Surrogate-model predictions

MnAl(201) grown on Co2Si(001); ML-predicted r2SCAN+rVV10; work of separation: 3.76 J/m²
NbIr3(110) grown on ZrMo2(110); ML-predicted r2SCAN+rVV10; work of separation: 6.39 J/m²
I41/amd WB(001) on P4/mmm FePt(100); ML-predicted r2SCAN+rVV10; work of separation: 4.87 J/m²
Tm(0001) grown on rhombohedral Al2O3(01-12); ML-predicted r2SCAN+rVV10 (remark: this method failed a lab check: work of separation); work of separation: 2.12 J/m²
R-3m KNdTe2(0001) on R-3m Al4C3(0001); ML-predicted r2SCAN+rVV10; work of separation: 0.26 J/m²
I4/m Nb4N5(001) on P2/c MgWO4(010); ML-predicted r2SCAN+rVV10 (remark: this method failed a lab check: work of separation); work of separation: 1.25 J/m²
ZrSi2(010) grown on Be(0001); ML-predicted r2SCAN+rVV10; work of separation: 3.07 J/m²
P63/mmc NiAs(10-10) on P21/c Ba3As14(010); ML-predicted r2SCAN+rVV10 (remark: this method failed a lab check: work of separation); work of separation: 0.55 J/m²
Ag(100) grown on BiCuS2(001); ML-predicted r2SCAN+rVV10 (remark: this method failed a lab check: work of separation); work of separation: 0.95 J/m²
Pb(111)/LaGaO3(120) interface; ML-predicted r2SCAN+rVV10 (remark: this method failed a lab check: a work of adhesion's change between two substrates); work of separation: 0.65 J/m²
P6222 NbSi2(10-10) on Fm-3m CoSi2(110); ML-predicted r2SCAN+rVV10; work of separation: 3.27 J/m²
AlO2H(100) grown on MoSe2(0001); ML-predicted r2SCAN+rVV10; work of separation: 0.25 J/m²
tetragonal MoO2(100) grown on YbSi2(11-20); ML-predicted r2SCAN+rVV10; work of separation: 1.22 J/m²
Na(110)/PdCoO2(01−12) interface; ML-predicted r2SCAN+rVV10 (remark: this method has passed no lab check, and failed one on pairs that react); work of separation: 1.45 J/m²
NiAl(110) grown on Ti3B4(001); ML-predicted r2SCAN+rVV10; work of separation: 3.1 J/m²
ZrOS(100) grown on RbHoO2(0001); ML-predicted r2SCAN+rVV10; work of separation: 0.52 J/m²